Estimates from a network trained on simulations for known or invented materials (not calculations):

compound; symmetry; theory; compression modulus [GPa]
Ba2Pd3In5; Ibam; ML-DFT (r2SCAN); 60
Sr₂Sc₂ZnB₄O₁₂; Cm; ML-DFT (r2SCAN); 106
Sr₂₉La₂O₃₂; P6₃; ML-DFT (r2SCAN); 85
SrGe₂As₂; Pc; ML-r²SCAN+rVV10; 49.4